Surrogate-model predictions

polar orthorhombic HfO2, Hf_i-Na_i pair / ML-predicted HSE06 / binding energy (positive if they attract) (Fermi level at the host's own trapped hole's level): -0.44 eV
α-Al2O3, nearest-neighbor pair of Cl in place of one O atom and Ag substituting for Al / ML-HSE06 / complex binding energy, Ag_Al(0) + Cl_O(+1) → Ag_Al–Cl_O(+1): 1.21 eV
2H-WS2, Cl_S-V_W pair / surrogate HSE06 / binding energy of the pair in charge state -1: 2.29 eV
wurtzite GaN (P63mc), Zn-on-Ga substitution adjacent to the Se-on-N substitution / ML-HSE06 / energy lowering upon pairing, Se_N(+1) + Zn_Ga(0) → Se_N–Zn_Ga(+1): 0.5 eV